Values estimated by a neural network for real and hypothetical materials.

ML-r²SCAN with hybrid band edges predicts that the 4H-SiC/a-Zr0.8Hf0.2O1.22N0.52 interface (remark: a learned potential made the glass; this method failed a lab check) has an electron barrier from the semiconductor into the insulator of -0.28 eV.

ML-r2SCAN gives As(MoO4)(OH) [P21/c] a CBM effective mass of 3.4 m_e.